Surrogate-model predictions (not calculations).

Calculations on V4Sc2O9 in P-3c1, no. 165 with ML-r²SCAN shifted to the HSE06 gap yield a refractive index n in the crystallographic c direction at λ = 589 nm of 2.4.
With ML-r²SCAN shifted to the HSE06 gap, we obtain for Zn4BaSeS2 in P4/mmm, no. 123 a refractive index n in the crystallographic c direction at λ = 589 nm of 3.0.
Calculations on Mn3Ca4Ba8O18 in R-3c, no. 167 with ML-r²SCAN shifted to the HSE06 gap yield a refractive index n in the crystallographic c direction at λ = 589 nm of 2.1.
With ML-r²SCAN shifted to the HSE06 gap, we obtain for Ca2MnWO6 in I4/m a refractive index n in the crystallographic c direction at λ = 589 nm of 2.3.
Calculations on I5H16RhO3F6 in R32, no. 155 with ML-r²SCAN+rVV10 shifted to the HSE06 gap yield a refractive index n in the crystallographic c direction at λ = 589 nm of 1.8.
Calculations on TiZrLi4Te2Se2O2 in C2/m, no. 12 with ML-r²SCAN shifted to the HSE06 gap yield a refractive index n in the crystallographic c direction at λ = 589 nm of 2.9.
Calculations on ordered Mg0.5Cd0.5As2 in F222, no. 22 with ML-r²SCAN shifted to the HSE06 gap yield a refractive index n in the crystallographic c direction at λ = 589 nm of 4.1.
Calculations on CuH2Te2O6 in P2_1/c, no. 14 with ML-r²SCAN shifted to the HSE06 gap yield a refractive index n in the crystallographic c direction at λ = 589 nm of 1.9.
With ML-r²SCAN+U shifted to the HSE06 gap, we obtain for CoKRb2F6 in Immm, no. 71 a refractive index n in the crystallographic c direction at λ = 589 nm of 1.5.
Calculations on TaRhSr2O6 in P2_1/c, no. 14 with ML-r²SCAN shifted to the HSE06 gap yield a refractive index n in the crystallographic c direction at λ = 589 nm of 2.3.
With ML-r²SCAN shifted to the HSE06 gap, we obtain for FrRhF4 in I4_1/a, no. 88 a refractive index n in the crystallographic c direction at λ = 589 nm of 1.7.
Calculations on Er4Ge6B2O21 in Pmma, no. 51 with ML-r²SCAN shifted to the HSE06 gap with spin–orbit coupling yield a refractive index n in the crystallographic c direction at λ = 589 nm of 1.9.
With ML-r²SCAN+U shifted to the HSE06 gap, we obtain for TaCoSr2O6 in C2/m, no. 12 a refractive index n in the crystallographic c direction at λ = 589 nm of 2.2.
With ML-r²SCAN+U shifted to the HSE06 gap, we obtain for vanadium(II) phosphate (V3(PO4)2) in Cmce, no. 64 a refractive index n in the crystallographic c direction at λ = 589 nm of 1.9.
With ML-r²SCAN shifted to the HSE06 gap, we obtain for Gd2NbO8As in I-4m2, no. 119 a refractive index n in the crystallographic c direction at λ = 589 nm of 2.0.
With ML-r²SCAN+rVV10 shifted to the HSE06 gap, we obtain for C10H18O4S2 in P2_1/c, no. 14 a refractive index n in the crystallographic c direction at λ = 589 nm of 1.7.
Calculations on RbAcC2N4 in I422, no. 97 with ML-r²SCAN shifted to the HSE06 gap yield a refractive index n in the crystallographic c direction at λ = 589 nm of 2.0.
With ML-r²SCAN shifted to the HSE06 gap, we obtain for Mg2CdSi4Bi4O17 in Pm, no. 6 a refractive index n in the crystallographic c direction at λ = 589 nm of 2.0.
With ML-r²SCAN+rVV10 shifted to the HSE06 gap, we obtain for RbBiSnCl6 in P312 a refractive index n in the crystallographic c direction at λ = 589 nm of 1.9.
With ML-r²SCAN+rVV10 shifted to the HSE06 gap, we obtain for Cd2TeBr2 in R-3m, no. 166 a refractive index n in the crystallographic c direction at λ = 589 nm of 2.6.
With ML-r²SCAN+U shifted to the HSE06 gap, we obtain for GaYBa2O5 in Cmc2_1, no. 36 a refractive index n in the crystallographic c direction at λ = 589 nm of 1.9.
Calculations on NdTiTaO6 in Pna21 with ML-r²SCAN shifted to the HSE06 gap yield a refractive index n in the crystallographic c direction at λ = 589 nm of 2.2.
Calculations on PtAgKCl6 in P312, no. 149 with ML-r²SCAN+rVV10 shifted to the HSE06 gap yield a refractive index n in the crystallographic c direction at λ = 589 nm of 2.0.
Calculations on Sr3Ho4O9 in R-3m with ML-r²SCAN shifted to the HSE06 gap yield a refractive index n in the crystallographic c direction at λ = 589 nm of 1.9.
With ML-r²SCAN+rVV10 shifted to the HSE06 gap, we obtain for Rb2CuBi in Cmcm a refractive index n in the crystallographic c direction at λ = 589 nm of 4.2.
Calculations on RhFr2KF6 in R-3, no. 148 with ML-r²SCAN shifted to the HSE06 gap yield a refractive index n in the crystallographic c direction at λ = 589 nm of 1.6.
With ML-r²SCAN shifted to the HSE06 gap, we obtain for Au3SbS3 in R3c, no. 161 a refractive index n in the crystallographic c direction at λ = 589 nm of 3.4.
Calculations on Pb2Cs3P7O21 in P-1, no. 2 with ML-r²SCAN shifted to the HSE06 gap yield a refractive index n in the crystallographic c direction at λ = 589 nm of 1.7.
With ML-r²SCAN+rVV10 shifted to the HSE06 gap, we obtain for CuBrF in Pmmn, no. 59 a refractive index n in the crystallographic c direction at λ = 589 nm of 2.0.
With ML-r²SCAN shifted to the HSE06 gap, we obtain for Ra2RuSi2O7 in P-421m a refractive index n in the crystallographic c direction at λ = 589 nm of 1.8.
Calculations on magnesium orthovanadate (Mg3V2O8) in Cmce, no. 64 with ML-r²SCAN shifted to the HSE06 gap yield a refractive index n in the crystallographic c direction at λ = 589 nm of 2.0.
Calculations on Tl2MnSnS4 in I-42m with ML-r²SCAN+rVV10 shifted to the HSE06 gap yield a refractive index n in the crystallographic c direction at λ = 589 nm of 3.2.